| Compound | Symmetry | System | Method | Antisite pair formation energy (nearby sites) [eV] |
|---|---|---|---|---|
| AuGaS2 | R-3m | Ga and S on each other's sites, charge: 0 | ML-r²SCAN+rVV10 | 5.6 |
| orthorhombic CoGe4RhZn3 | Imm2, orthorhombic | Ge_Rh–Rh_Ge double antisite, charge: 0 | ML-r²SCAN | 1.1 |
| Y2Pt4SiSn3 | P-4m2 | Si and Sn on each other's sites, charge: 0 | ML-r²SCAN | -0.2 |
| tetragonal cadmium zinc telluride CdZnTe2 | P-4m2, tetragonal | Cd_Zn–Zn_Cd double antisite, charge: 0 | ML-r²SCAN+rVV10 | -0.1 |
| cubic Ta-W compound TaW | Fd-3m, cubic | Ta_W–W_Ta double antisite, charge: 0 | ML-r²SCAN | -0.1 |
| cubic triiron phosphide | Pm-3m, cubic | P_Fe–Fe_P double antisite, charge: 0 | ML-r²SCAN | 2.3 |
| tetragonal Al4Sb2SiTe | I-42m, tetragonal | Sb_Te–Te_Sb double antisite, charge: 0 | ML-r²SCAN+rVV10 | 0.1 |
| orthorhombic BPd6Si2 | Pnnm, orthorhombic | Pd_Si–Si_Pd double antisite, charge: 0 | ML-r²SCAN | 2.3 |
| rhombohedral titanium nitride Ti3N2 | R-3c, rhombohedral | Ti_N–N_Ti double antisite, charge: 0 | ML-r²SCAN | 10.9 |
| hexagonal Th-Au compound ThAu5 | P6/mmm, hexagonal | Au_Th–Th_Au double antisite, charge: 0 | ML-r²SCAN | 2.5 |
| LaAgSn | P63mc | Ag and Sn on each other's sites, charge: 0 | ML-r²SCAN | 1.5 |
| monoclinic GaN5Si3 | P21, monoclinic | N_Ga–Ga_N double antisite, charge: 0 | ML-r²SCAN | 10.7 |
| tetragonal Au2Ni3P5Y5 | P4/mmm, tetragonal | Ni_Y–Y_Ni double antisite, charge: 0 | ML-r²SCAN | 3.7 |
| monoclinic magnesium manganese tantalum nitride Mg4MnTaN6 | Cm, monoclinic | Mn_Mg–Mg_Mn double antisite, charge: 0 | ML-r²SCAN | 0.2 |
| orthorhombic manganese antimonide Mn3Sb | Pmmn, orthorhombic | Mn_Sb–Sb_Mn double antisite, charge: 0 | ML-r²SCAN | 1.4 |
| monoclinic Cd2Ge3Mg4P12Sn3 | Pc, monoclinic | Sn_Ge–Ge_Sn double antisite, charge: 0 | ML-r²SCAN | 0.0 |